These calculated values have been blurred a little, so none is exact

1. HfSiO4 (I41/amd), La at a site normally held by Hf next to substitutional N on the O site: approximate HSE06 complex binding energy for total charge -2 -0.33 eV
2. 4H-SiC, missing Si atom beside S on the C site: approximate HSE06 (remark: S_C–v_Si can rearrange into a lower defect; v_Si can rearrange into a lower defect) binding energy (positive if they attract) (between neutral defects) 6.18 eV